Values estimated by a neural network (not first-principles results)

tetragonal Fe₁₀TePd₅ (I4/mmm) by ML-r2SCAN → bulk resistivity at room temperature 15.6 μΩ-cm
LiPd2B2 (P4132) by ML-r2SCAN → bulk resistivity at room temperature 48 μΩ-cm
monoclinic Cd₃OBi₂ (Pm) by ML-PBEsol → bulk resistivity at room temperature 54 μΩ-cm
orthorhombic Mn₃FeGe₂ (Pmmm) by ML-r2SCAN → bulk resistivity at room temperature 48 μΩ-cm
tetragonal Ti₄ZnIn₇ (I-4m2) by ML-r2SCAN → bulk resistivity at room temperature 47 μΩ-cm
tetragonal HfRu₃Al₂ (P4/mmm) by ML-r2SCAN → bulk resistivity at room temperature 10.0 μΩ-cm
RuRh3Be16Al4 (P-43m) by ML-r2SCAN → bulk resistivity at room temperature 19.9 μΩ-cm
IrB2 (Pmmn) by ML-r2SCAN → bulk resistivity at room temperature 26.4 μΩ-cm
orthorhombic YGePdAu (Cmc2₁) by ML-PBEsol+SOC → bulk resistivity at room temperature 41.2 μΩ-cm
trigonal Ag₆RhPt (P-31c) by ML-r2SCAN → bulk resistivity at room temperature 7.0 μΩ-cm
hexagonal Ir₂Te (P6₃/mmc) by ML-r2SCAN → bulk resistivity at room temperature 31.9 μΩ-cm
monoclinic Mo₉Ge (P2/m) by ML-PBEsol+SOC → bulk resistivity at room temperature 34.5 μΩ-cm
Ba3Nb2Ge2 (Immm) by ML-r2SCAN → bulk resistivity at room temperature 126 μΩ-cm
hexagonal ZnGa₂ (P6₃/mmc) by ML-r2SCAN → bulk resistivity at room temperature 12.5 μΩ-cm
Ho2Sc3NiGe2Ru3 (C2/m) by ML-r2SCAN → bulk resistivity at room temperature 67 μΩ-cm
tetragonal NaNiGa₂In₄ (P4/mmm) by ML-r2SCAN → bulk resistivity at room temperature 13.8 μΩ-cm